Predictions of a model fitted to DFT for real and hypothetical materials (not calculations):

With ML-r2SCAN+rVV10, we obtain for a-(Sn0.69Zr0.31)O2 (remark: a learned potential made the glass) a dens. of 6.19 g/cm3.

Calculations on a-Se-W (24 at.% W, balance Se) with ML-r2SCAN+rVV10 (remark: a learned potential made the glass) yield a dens. of 5.93 g/cm3.

Calculations on amorphous In60Ga25Sn15 oxide with ML-r2SCAN+rVV10 (remark: a learned potential made the glass) yield a dens. of 6.50 g/cm3.

With ML-r2SCAN+rVV10, we obtain for amorphous Co76Ta24 oxide (remark: a learned potential made the glass) a dens. of 6.56 g/cm3.

With ML-r2SCAN+rVV10, we obtain for amorphous germanium tantalum phosphorus silicon oxide (Ge0.27Ta0.26P0.23Si0.24O2.245) (remark: a learned potential made the glass) a dens. of 4.10 g/cm3.

Calculations on a-Ge-Te-Sb-As (25 at.% Te, 16 at.% Sb and 4 at.% As, balance Ge) with ML-r2SCAN+rVV10 (remark: a learned potential made the glass) yield a dens. of 5.54 g/cm3.

With ML-r2SCAN+rVV10, we obtain for a-La15.6Si13Zr8.6O55.3N7.5 (remark: a learned potential made the glass) a dens. of 5.03 g/cm3.

With ML-r2SCAN+rVV10, we obtain for amorphous hafnium tantalum scandium titanium oxide (Hf0.63Ta0.2Sc0.13Ti0.04O2.035) (remark: a learned potential made the glass) a dens. of 8.39 g/cm3.

With ML-r2SCAN+rVV10, we obtain for a-Se-Si-Sb-Bi (36 at.% Si, 13 at.% Sb and 13 at.% Bi, balance Se) (remark: a learned potential made the glass) a dens. of 4.35 g/cm3.

Calculations on amorphous Ti33B29Al29Sb9 oxynitride with 50% N with ML-r2SCAN+rVV10 (remark: a learned potential made the glass) yield a dens. of 3.59 g/cm3.

With ML-r2SCAN+rVV10, we obtain for amorphous indium silicon lanthanum oxide (In0.7Si0.22La0.08O1.61) (remark: a learned potential made the glass) a dens. of 5.90 g/cm3.

Calculations on a-(Zr0.44Si0.43Ge0.13)O2 with ML-r2SCAN+rVV10 (remark: a learned potential made the glass) yield a dens. of 3.79 g/cm3.